At the ML-DFT (r2SCAN) level, BiFeO2S [P4mm] shows an electron density-of-states effective mass of 2.7 mₑ.

According to ML-r2SCAN+rVV10 shifted to the HSE06 gap, MgBaSiS₄ [P2₁/m] has a birefringence Δn at long wavelengths of 0.05.